The numbers that follow are not calculations or measurements: all are machine-learned estimates of what the specified method would give. Some random noise has been added.

The predicted relaxed separation energy per unit area for Cd(0001)/Al-ended 211 MAX-type Ti2AlN(0001) with 3.7 atoms of C per square nanometre between film and substrate (remark: not checked against measurements), using ML-predicted r2SCAN, is 0.7 J/m2.
Note on Y-ended YB2(11-21) (aluminium diboride structure) coated with NiAl(110), with 1.2e15 atoms/cm² of Ti at the boundary (remark: this method has passed no lab check, and failed one on pairs that react): relaxed adhesion energy (work per area to split the interface, minimized over which surface keeps the impurity) with ML-predicted r2SCAN+rVV10 is 3.06 J/m².
For reference, the ML-predicted r2SCAN+rVV10 relaxed separation work for the Co(0001)/X2 oxyorthosilicate-type Y2SiO5(-111) interface with 1.2e15 atoms/cm² of C (remark: this method failed a lab check: a work of adhesion's change between two substrates) is about 0.7 J/m².
The ML-predicted r2SCAN functional places the interfacial work of separation (both surfaces relaxed, impurity retained by the one that binds it more strongly) for the Co(0001)/N-ended MoN(11-20) (δ-MoN structure) interface after the addition of 0.43 ML of O (remark: not checked against measurements) at 0.8 J/m2.
The table lists the ML-predicted r2SCAN relaxed film-substrate work of separation for an overlayer of Al3Sc(111) on CrB-type NbB(010) with O at 1/4 monolayer coverage at the buried interface (remark: not checked against measurements) as about 2.6 J/m².
Applied to the Co(0001)/TiO2(100) (rutile structure) boundary decorated with O at a dose of 2.5e14 cm^-2 (remark: this method failed a lab check: a work of adhesion's change between two substrates), ML-predicted r2SCAN+rVV10 gives the relaxed work of separation (impurity left on the energetically preferred surface) as 0.8 J/m2.
In the case of Cu(001) on Al-ended 211 MAX-type V2AlC(0001) with 8.0e14 atoms/cm² of P where the two meet (remark: not checked against measurements), the relaxed work of separation (cost per unit area of detaching the film, with the impurity on the more favourable face) from ML-predicted r2SCAN is 1.55 J/m2.
What does ML-predicted r2SCAN+rVV10 give for the film-substrate work of separation (including relaxation, with the impurity remaining on the surface where it is more stable) of an interface holding 0.20 ML of Cl between Ta(110) and HfO2(001) (tetragonal zirconia structure) (remark: this method failed a lab check: a work of adhesion's change between two substrates)? about 1.1 J/m².
Estimated relaxed work of adhesion for niobium monoxide-type NbO(110) covered first with 8.0e14 B atoms per square centimetre and then with Ti(0001) (remark: not checked against measurements) (ML-predicted r2SCAN): about 3.9 J/m2.
The short answer is that the ML-predicted r2SCAN+rVV10 relaxed separation energy per unit area for the Ag(001)/rutile-type SnO2(110) interface after the addition of F at 1/3 monolayer coverage (remark: this method failed a lab check: a work of adhesion's change between two substrates) is about 1.9 J/m2.
The ML-predicted r2SCAN number for the relaxed separation energy per unit area of the Ti(0001)/AlF3(10-10) (rhombohedral trifluoride structure) junction incorporating 5.0 atoms/nm² of Cr (remark: not checked against measurements) is about 0.98 J/m2.
For reference, the ML-predicted r2SCAN+rVV10 film-substrate work of separation (including relaxation, with the impurity remaining on the surface where it is more stable) for an interface holding 8.2 atoms/nm² of Si between Au(111) and RuO2(100) (rutile structure) (remark: this method has passed no lab check, and failed one on pairs that react) is about 1.2 J/m².
ML-predicted r2SCAN puts the work of separation (relaxed separated slabs minus the joined interface, per unit area, with the impurity on its preferred side) for the Ir(111)/Sr2TiO4(001) (K2NiF4 structure) stack with 10.7 Cl atoms per square nanometre between the layers (remark: not checked against measurements) at 0.62 J/m².
In this work, the film-substrate work of separation (including relaxation, with the impurity remaining on the surface where it is more stable) for the Cd(0001)/LaOBr(001) (matlockite structure) interface after the addition of 5.8e14 atoms/cm² of H (remark: not checked against measurements) at the ML-predicted r2SCAN level is 0.01 J/m².
In the case of Os(0001) in contact with ZnO(10-10) (wurtzite structure) across an interface containing C impurities at 1.2e15 cm⁻² (remark: not checked against measurements), the work of separation from ML-predicted r2SCAN is 1.23 J/m2.
For an interface holding 2.9e14 B atoms per square centimetre between Ag(111) and SiO2(111) (α-cristobalite structure) (remark: not checked against measurements), ML-predicted r2SCAN gives the relaxed separation work (lower of the values for leaving the impurity on the film or on the substrate) as 0.4 J/m².
